Machine-learning estimates, not calculations

- Im3̄m potassium(110)/R3̄c titanium(III) oxide (112̄0) junction: estimated r2SCAN+rVV10 ideal work of separation 0.61 J m⁻²
- iron(110) on calcium titanate (100): estimated r2SCAN+rVV10 (remark: this method failed a lab check: a work of adhesion's change between two substrates) ideal work of separation 1.61 J m⁻²
- I-4 Ni3P(100) on P63/mmc SrCuAs(10-10): estimated r2SCAN+rVV10 (remark: this method failed a lab check: work of separation) ideal work of separation 2.06 J m⁻²
- Pnma platinum silicide (101)/P6₂22 tantalum digermanide (101̄1) junction: estimated r2SCAN+rVV10 ideal work of separation 2.54 J m⁻²
- P6/mmm niobium diboride (101̄1)/R3̄m PdCoO₂(011̄2) junction: estimated r2SCAN+rVV10 ideal work of separation 2.24 J m⁻²
- platinum(001) on Ti-terminated titanium diboride (0001): estimated r2SCAN+rVV10 (remark: this method has passed no lab check, and failed one on pairs that react) ideal work of separation 7.16 J m⁻²
- R-3m PtCoO2(11-20) on R-3m RbNdS2(10-14): estimated r2SCAN+rVV10 (remark: this method failed a lab check: work of separation) ideal work of separation 1.24 J m⁻²
- P2₁3 PtAl(100)/Cmcm zirconium digermanide (010) junction: estimated r2SCAN+rVV10 ideal work of separation 2.5 J m⁻²
- P6₃/mmc magnesium(0001)/Pm3̄m Cu₃Au(100) junction: estimated r2SCAN+rVV10 ideal work of separation 2.56 J m⁻²
- Pmmn TaNi₃(100)/P3̄m1 titanium disulfide (0001) junction: estimated r2SCAN+rVV10 (remark: this method failed a lab check: work of separation) ideal work of separation 2.12 J m⁻²
- P42/mnm IrO2(100) on C2 Ni5Ge3(100): estimated r2SCAN+rVV10 ideal work of separation 2.75 J m⁻²
- I4/mmm Mn2Au(103) on Ibam Na3AgO2(011): estimated r2SCAN+rVV10 (remark: this method failed a lab check: work of separation) ideal work of separation 1.62 J m⁻²